| Crystal | Space group | Case | Theory | Result |
|---|---|---|---|---|
| Sr18I2Br3N9Cl4 | P-3m1, trigonal | - | ML-DFT-r2SCAN | isotropic average of the lattice thermal conductivity tensor at 300 K without isotopic disorder (phonon Boltzmann equation, r2SCAN meta-GGA) 2.09 W m⁻¹ K⁻¹ |
| MoP2S2 | P-3m1, trigonal | temperature: 300 | ML-r²SCAN+rVV10 | isotropic average of the lattice thermal conductivity tensor at 300 K without isotopic disorder (phonon Boltzmann equation, r2SCAN meta-GGA) 54 W m⁻¹ K⁻¹ |
| La4Sm3Si3Sn3O20 | P-31c, trigonal | at 300 K | ML-DFT-r2SCAN | lattice thermal conductivity κl in the absence of isotopic disorder 1.60 W m⁻¹ K⁻¹ |
| Mg4B6O12Se | I-43m, cubic | at 300 K | ML-DFT-r2SCAN | lattice thermal conductivity κl in the absence of isotopic disorder 15.8 W m⁻¹ K⁻¹ |
| CdBeS2 (cadmium beryllium sulfide) | I-42d, tetragonal | temperature: 300 | ML-r²SCAN+rVV10 | isotropic average of the lattice thermal conductivity tensor at 300 K without isotopic disorder (phonon Boltzmann equation, r2SCAN meta-GGA) 9.5 W m⁻¹ K⁻¹ |
| AlTiNS2 | Pmmn, orthorhombic | at 300 K | ML-DFT-r2SCAN | lattice thermal conductivity κl in the absence of isotopic disorder 16.4 W m⁻¹ K⁻¹ |
| TaCu4Bi2O7 | P2/c | - | ML-DFT-r2SCAN | isotropic average of the lattice thermal conductivity tensor at 300 K without isotopic disorder (phonon Boltzmann equation, r2SCAN meta-GGA) 2.52 W m⁻¹ K⁻¹ |
| BaMgAlF7 (barium magnesium aluminum fluoride) | P2/c, monoclinic | - | ML-DFT-r2SCAN | isotropic average of the lattice thermal conductivity tensor at 300 K without isotopic disorder (phonon Boltzmann equation, r2SCAN meta-GGA) 2.05 W m⁻¹ K⁻¹ |
| ordered In0.125Ga0.875Sb | F-43m, cubic | - | ML-r²SCAN+rVV10 | isotropic average of the lattice thermal conductivity tensor at 300 K without isotopic disorder (phonon Boltzmann equation, r2SCAN meta-GGA) 21.7 W m⁻¹ K⁻¹ |
| CsNiBO3 | P-1, triclinic | at 300 K | ML-DFT-r2SCAN | lattice thermal conductivity κl in the absence of isotopic disorder 1.50 W m⁻¹ K⁻¹ |
| ordered CsIn0.5Al0.5Se2 | I-4, tetragonal | - | ML-DFT-r2SCAN | isotropic average of the lattice thermal conductivity tensor at 300 K without isotopic disorder (phonon Boltzmann equation, r2SCAN meta-GGA) 0.54 W m⁻¹ K⁻¹ |
| Al4SeS3 | P63/mmc | at 300 K | ML-r²SCAN+rVV10 | lattice thermal conductivity κl in the absence of isotopic disorder 23.9 W m⁻¹ K⁻¹ |